Estimated by a model fitted to DFT

| crystal | symmetry | system | functional | result |
|---|---|---|---|---|
| wurtzite AlN | - | Li_Al-V_Al pair [-5] | ML-estimated r2SCAN | migration barrier 2.15 eV |
| HfSiO4 | I41/amd | nearest-neighbor pair of a Sn_Hf substitution and a C_Hf substitution | ML-predicted HSE06 | binding energy (attraction positive) for C_Hf(-2) + Sn_Hf(-2) → C_Hf–Sn_Hf(-4) 0.15 eV |